Within ML-r2SCAN+rVV10 with HSE06 band edges, a ZrPtGe (100)/MgO (100) Schottky contact, fit 2 (remark: this method failed a lab check) is found to have an n-type barrier height of 2.1 eV.
Within ML-r2SCAN+rVV10 with HSE06 band edges, I4/m Hf5Te4(110) on Fd-3m C(110), fit 3 (remark: this method failed a lab check) is found to have an n-type barrier height of 4.2 eV.
Within ML-r2SCAN+rVV10 with HSE06 band edges, a HoHg (110)/BaTiF6 (11-20) Schottky contact (remark: this method failed a lab check; 4f levels left out) is found to have an n-type barrier height of 0.5 eV.
Within ML-r2SCAN+rVV10 with HSE06 band edges, Fm-3m Ag(110) on Pbca ZnAs(010) (remark: this method failed a lab check) is found to have an n-type barrier height of 0.8 eV.